Surrogate-model predictions for known or invented materials

With ML-DFT (r2SCAN), we obtain for Y in Pt at 700 K a free energy change per solute atom on segregation from the bulk to grain boundaries of -0.70 eV.
Calculations on Au in Cu at 850 K with ML-DFT (r2SCAN) yield a free energy change per solute atom on segregation from the bulk to grain boundaries of -0.32 eV.
With ML-DFT (r2SCAN), we obtain for Cd dissolved in Ta at 700 K a free energy change per solute atom on segregation from the bulk to grain boundaries of -0.41 eV.
With ML-DFT (r2SCAN), we obtain for P dissolved in Ti at 550 K a free energy change per solute atom on segregation from the bulk to grain boundaries of -0.68 eV.
Calculations on H dissolved in Co at 400 K with ML-DFT (r2SCAN) yield a free energy change per solute atom on segregation from the bulk to grain boundaries of -0.25 eV.
With ML-DFT (r2SCAN), we obtain for Mn dissolved in Ni at 450 K a free energy change per solute atom on segregation from the bulk to grain boundaries of -0.22 eV.
With ML-DFT (r2SCAN), we obtain for Re dissolved in Al at 450 K a free energy change per solute atom on segregation from the bulk to grain boundaries of -0.30 eV.
Calculations on Ru in Co at 900 K with ML-DFT (r2SCAN) yield a free energy change per solute atom on segregation from the bulk to grain boundaries of -0.23 eV.
Calculations on Ir in Al at 900 K with ML-DFT (r2SCAN) yield a free energy change per solute atom on segregation from the bulk to grain boundaries of -0.62 eV.
With ML-DFT (r2SCAN), we obtain for P dissolved in Ti at 750 K a free energy change per solute atom on segregation from the bulk to grain boundaries of -0.66 eV.
Calculations on Ba in Pt at 600 K with ML-DFT (r2SCAN) yield a free energy change per solute atom on segregation from the bulk to grain boundaries of -1.96 eV.
With ML-DFT (r2SCAN), we obtain for Ru in Pd at 850 K a free energy change per solute atom on segregation from the bulk to grain boundaries of -0.16 eV.
With ML-DFT (r2SCAN), we obtain for B dissolved in Ru at 800 K a free energy change per solute atom on segregation from the bulk to grain boundaries of -1.60 eV.
With ML-DFT (r2SCAN), we obtain for Zr dissolved in Pt at 800 K a free energy change per solute atom on segregation from the bulk to grain boundaries of -0.15 eV.
Calculations on Ti dissolved in Ni at 500 K with ML-DFT (r2SCAN) yield a free energy change per solute atom on segregation from the bulk to grain boundaries of -0.41 eV.
With ML-DFT (r2SCAN), we obtain for B dissolved in Ni at 600 K a free energy change per solute atom on segregation from the bulk to grain boundaries of -1.62 eV.